{"compound": "VRh", "space_group": "Cmcm", "method": "ML-r2SCAN", "formation energy [eV per atom]": -0.4}